Surrogate-model predictions

When Mo occupying one Sn site adjacent to the Hf_Sn substitutional defect in litharge-type SnO is calculated with ML-HSE06, the binding energy (positive if they attract) (Hf_Sn(0) + Mo_Sn(+1) → Hf_Sn–Mo_Sn(+1)) is 0.07 eV. We ran estimated HSE06 on the V_O-Be_i complex in alpha-Al2O3 [R-3c] and found that its binding energy (attraction positive) for v_O(0) + Be_i(+2) → v_O–Be_i(+2) is 2.01 eV. We ran surrogate HSE06 on a rhenium atom occupying a carbon site beside aluminum on the silicon site in 3C-SiC and found that its charge-neutral pair binding energy is 2.93 eV. We ran ML-predicted HSE06 on vanadium in an interstitial position paired with F replacing O in rutile SnO₂ [P4₂/mnm] and found that its complex binding energy (positive means attraction) for neutral pair from neutral constituents is 0.22 eV. When Ga on the Ti site next to an extra, interstitial Na atom in rutile (TiO2) is calculated with estimated HSE06, the fixed-charge binding energy (q = +1) is 0.17 eV. We ran ML-estimated HSE06 on a nearest-neighbor pair of a missing Se atom and Sn substituting for Zn in cubic ZnSe and found that its complex binding energy with E_F at mid-gap is 0.85 eV. We ran estimated HSE06 on the nearest-neighbour configuration of a single Li interstitial and the H interstitial in wurtzite AlN and found that its E_B (neutral) is 4.19 eV. We ran ML-predicted HSE06 on Ru on Ge's site next to interstitial H in germanium and found that its binding energy, neutral complex from neutral partners is 1.53 eV. When interstitial vanadium next to substitutional Mg in C [No. 227] is calculated with ML-hybrid DFT (HSE06), the binding energy (positive = bound) for Mg_C′ + vanadium_i^• -> (Mg_C–vanadium_i)^× is 4.92 eV. When a complex of Cd in place of one Ga atom and a Sr atom occupying a Ga site in wurtzite GaN [P63mc] is calculated with surrogate HSE06, the fixed-charge binding energy (q = +1) is 0.34 eV. We ran ML-HSE06 on Mg on Al's site next to N on As's site in B3 AlAs and found that its binding energy in the neutral charge state is 0.71 eV. When Al in place of one Hf atom next to a Be_Zr substitution in HfZrO4 [Pc] (an ordered alloy) is calculated with ML-HSE06, the equilibrium binding energy at the host's own trapped hole's level is 1.03 eV. When an extra, interstitial cobalt atom beside a Ge_Zr substitution in monoclinic ZrO2 is calculated with ML-HSE06, the binding energy (positive if they attract) (Ge_Zr(0) + Co_i(+2) → Ge_Zr–Co_i(+2)) is 0.61 eV. We ran surrogate HSE06 on substitutional Li on the Ga site directly beside In occupying one Ga site in β-Ga2O3 [C2/m] and found that its pair binding energy (In_Ga(0) + Li_Ga(+1) → In_Ga–Li_Ga(+1)) is 0.09 eV. We ran ML-predicted HSE06 on manganese replacing a strontium atom beside a calcium atom occupying a titanium site in tetragonal SrTiO3 and found that its reaction energy gain for Ca_Ti(-2) + Mn_Sr(0) → Ca_Ti–Mn_Sr(-2) is 0.2 eV. We ran surrogate HSE06 on the nearest-neighbour configuration of one Ti atom in place of a host Hf atom and interstitial Fe in monoclinic HfO2 [P21/c] and found that its pair binding energy for a Fermi level at the host's own trapped hole's level is 0.45 eV. We ran ML-HSE06 on the P_Si-Co_i complex in c-Si and found that its fixed-charge binding energy for P_Si(+1) + Co_i(+1) → P_Si–Co_i(+2) is -0.53 eV. When Be at an interstitial site as a nearest neighbour of the Al_Cd substitutional defect in zinc-blende CdTe [F-43m] is calculated with ML-predicted HSE06, the pair binding energy (Al_Cd(+1) + Be_i(+2) → Al_Cd–Be_i(+3)) is -0.61 eV. We ran estimated HSE06 on a nearest-neighbor pair of a Cu interstitial and Nb on the W site in 2H-WSe2 and found that its stabilization energy of the pair in Nb_W(-1) + Cu_i(+1) → Nb_W–Cu_i(0) is 0.49 eV. We ran surrogate HSE06 on a complex of rhenium replacing a beryllium atom and a vacant beryllium site in wurtzite BeO and found that its energy released by the reaction Re_Be(0) + v_Be(-2) → Re_Be–v_Be(-2) is 0.58 eV. When a Ti_La substitution beside an As_O substitution in rhombohedral LaAlO3 is calculated with ML-HSE06, the equilibrium binding energy at mid-gap is 1.41 eV. When substitutional B on the Si sublattice paired with C substituting for N in β-Si3N4 is calculated with estimated HSE06, the complex binding energy for total charge -1 is 0.25 eV. When a complex of a Mg_Mo substitution and interstitial nitrogen in 2H-MoS2 [P63/mmc] is calculated with ML-HSE06, the complex binding energy with E_F at mid-gap is 1.58 eV. When a complex of a Re atom occupying a Ga site and a N_i interstitial in zinc-blende GaP is calculated with ML-estimated HSE06, the binding energy of the complex formed via Re_Ga(0) + N_i(-1) → Re_Ga–N_i(-1) is 0.82 eV.